# Neural-network predictions for real and hypothetical materials (not calculations)

With ML-DFT-PBEsol, we obtain for BaWTe (P42/mmc) an estimated VBM–CBM gap of 0.00 eV.
Calculations on C32H34Cl2O2Cr2 (P-1) with ML-r²SCAN+rVV10 yield an estimated VBM–CBM gap of 2.77 eV.